| Formula | Symmetry | Case | Method | Remark | Result |
|---|---|---|---|---|---|
| CaLaZn4 | F-43m | - | ML-r2SCAN | - | B0 58 GPa |
| Y3O4Cl | P-421c | N on O's site | ML-HSE06 | further charges may be stable | acceptor ionization energy (0/−) 2.27 eV |
| ZnIn2TeSe3 | P1 | N_Te, in the growth limit that most favours this defect | ML-r2SCAN+rVV10 with HSE06 band edges | further charges may be stable | midgap formation energy 2.96 eV |
| BiSr in contact with a-Al2O3 | - | - | ML-r2SCAN | a learned potential made the glass; this method failed a lab check | gate electrode EWF 3.45 eV |
| RbCO | I4/mmm | - | ML-r2SCAN | - | effective mass (holes) 4.4 m0 |
| monolayer PtTe2 on NbS2 | - | - | ML-r2SCAN+rVV10 | - | unrelaxed work of adhesion 0.40 J m-2 |
| Zn2Ru(110) surface | Immm | - | ML-r2SCAN | - | surface formation energy 1.38 J m-2 |
| Rh9Ga2In | P4/mmm | - | ML-r2SCAN | - | plasma energy ħω_p 4.60 eV |